* Rb2BiPO6 (Fm-3m, No. 225): ML-r2SCAN shifted to the HSE06 gap+SOC zero-frequency electronic refractive index 2.26
* K6NiSi2 (R-3m): ML-r²SCAN cohesive energy Ec 2.09 eV per atom
* Au3Zn4 (Immm): ML-r²SCAN product of electrical resistivity ρ and carrier mean free path λ 9.6 ×10⁻¹⁶ Ω m²
* trigonal Co2AlSi2(01-11) on cubic HfN(100): ML-r2SCAN+rVV10 shortest interfacial contact distance 2.04 angstrom